{"compound": "Zn4Al", "space_group": "No. 12", "method": "ML-r2SCAN", "resistivity times mean free path along best axis [×10⁻¹⁶ Ω m²]": 8}
{"compound": "Zn3Fe2Sc2", "space_group": "No. 12", "method": "ML-r2SCAN", "resistivity times mean free path along best axis [×10⁻¹⁶ Ω m²]": 14}
{"compound": "RhRbGe6", "space_group": "No. 123", "method": "ML-r2SCAN", "resistivity times mean free path along best axis [×10⁻¹⁶ Ω m²]": 19}
{"compound": "Ru8Pd10Co2Fe5Mn", "space_group": "No. 15", "method": "ML-r2SCAN", "resistivity times mean free path along best axis [×10⁻¹⁶ Ω m²]": 12}
{"compound": "Ti4Zn3LaO12", "space_group": "No. 166", "method": "ML-r²SCAN+U", "resistivity times mean free path along best axis [×10⁻¹⁶ Ω m²]": 49}
{"compound": "Ba3Be3Nb4O14", "space_group": "P-42m", "method": "ML-r2SCAN", "resistivity times mean free path along best axis [×10⁻¹⁶ Ω m²]": 20}
{"compound": "Ni7Cu2La3", "space_group": "No. 166", "method": "ML-r2SCAN", "resistivity times mean free path along best axis [×10⁻¹⁶ Ω m²]": 18}
{"compound": "MgAg4Ge2Au4", "space_group": "No. 107", "method": "ML-r2SCAN", "resistivity times mean free path along best axis [×10⁻¹⁶ Ω m²]": 13}
{"compound": "Y3Mg3Ga2Pd16", "space_group": "P-4m2", "method": "ML-r2SCAN", "resistivity times mean free path along best axis [×10⁻¹⁶ Ω m²]": 18}
{"compound": "Sr21Pt3Au6O7", "space_group": "Cmc21", "method": "ML-r2SCAN", "resistivity times mean free path along best axis [×10⁻¹⁶ Ω m²]": 42}
{"compound": "PdNbSi", "space_group": "No. 6", "method": "ML-r2SCAN", "resistivity times mean free path along best axis [×10⁻¹⁶ Ω m²]": 19}
{"compound": "Zn2Cu9La3", "space_group": "No. 71", "method": "ML-r2SCAN", "resistivity times mean free path along best axis [×10⁻¹⁶ Ω m²]": 13}
{"compound": "Ag2Sb6Te7As3", "space_group": "No. 6", "method": "ML-r²SCAN+rVV10", "resistivity times mean free path along best axis [×10⁻¹⁶ Ω m²]": 26}
{"compound": "SnNi8La3", "space_group": "No. 160", "method": "ML-r2SCAN", "resistivity times mean free path along best axis [×10⁻¹⁶ Ω m²]": 22}
{"compound": "ScMn2B2", "space_group": "I4/mmm", "method": "ML-r2SCAN", "resistivity times mean free path along best axis [×10⁻¹⁶ Ω m²]": 12}
{"compound": "YFeBi2", "space_group": "I4/mmm", "method": "ML-r²SCAN+rVV10", "resistivity times mean free path along best axis [×10⁻¹⁶ Ω m²]": 17}